Surrogate-model predictions

Crystal, Space group, System, Method, Remark, Result
monoclinic HfO2, -, In on Hf's site next to interstitial O, estimated HSE06, -, pair binding energy at total charge 0 0.57 eV
3C-SiC, -, Al on Si's site next to Zn on Si's site, ML-HSE06, -, reaction energy gain for Al_Si(0) + Zn_Si(0) → Al_Si–Zn_Si(0) 0.21 eV
tetragonal SrTiO3, I4/mcm, nearest-neighbor pair of Ti on the Sr site and As on the Ti site, ML-estimated HSE06, -, fixed-charge binding energy for As_Ti(-1) + Ti_Sr(+1) → As_Ti–Ti_Sr(0) 0.24 eV
wurtzite GaN, -, Cl on N's site next to In on Ga's site, estimated HSE06, -, binding energy of the complex formed via Cl_N(0) + In_Ga(0) → Cl_N–In_Ga(0) 0.25 eV
cubic BAs, -, Sr at a site normally held by B immediately neighbouring the Sn_B substitutional defect, ML-estimated HSE06, -, binding energy (positive if they attract) (Sn_B(+1) + Sr_B(-1) → Sn_B–Sr_B(0)) 0.28 eV
wurtzite AlN, P63mc, complex of substitutional antimony on the aluminum sublattice and zirconium substituting for aluminum, ML-estimated HSE06, -, association energy for Sb_Al(0) + Zr_Al(+1) → Sb_Al–Zr_Al(+1) 0.54 eV
bixbyite In2O3, -, K_In-V_O pair, ML-HSE06, -, defect-pair binding energy for K_In(0) + v_O(+2) → K_In–v_O(+2) 1.16 eV
cubic Y2O3, -, Fe-on-Y substitution and the Mo-on-Y substitution side by side, ML-HSE06, shallow levels aren't counted, ε(+2/+1) referenced to the valence band edge 2.5 eV
hexagonal BN, -, Ag_B-C_B pair, ML-predicted HSE06, -, association energy for Ag_B(0) + C_B(+1) → Ag_B–C_B(+1) 1.05 eV
zinc-blende GaAs, -, Cu_Ga-Co_i pair, ML-predicted HSE06, -, charge-neutral pair binding energy 1.8 eV
bulk 2H-WSe2, -, substitutional silicon on the tungsten sublattice beside hafnium in place of one tungsten atom, estimated HSE06, shallow levels aren't counted, 0/-1 thermodynamic level (from VBM) 0.13 eV
alpha-quartz SiO2, -, nearest-neighbour pair of the N_O substitutional defect and one Lu atom in place of a host Si atom, estimated HSE06, -, association energy for Lu_Si(0) + N_O(+1) → Lu_Si–N_O(+1) 2.18 eV
diamond cubic Si, -, C_Si-Co_i complex, estimated HSE06, -, "binding energy, neutral complex from neutral partners 0.08 eV"
HfZrO4, Pc, "As at a Hf site paired with Ge substituting for Zr, an ordered alloy", ML-estimated HSE06, -, Fermi-level-dependent binding energy at mid-gap 0.43 eV
beta-Si3N4, -, substitutional Fe on the Si site immediately neighbouring the O_i defect, ML-HSE06, shallow levels aren't counted, -1/-2 charge-state transition energy above the VBM 2.83 eV
ZnTe, F-43m, "vacancy-assisted Sn on Zn sites (with V_Zn) [-2], zinc-blende", surrogate HSE06, -, activation energy for migration 1.48 eV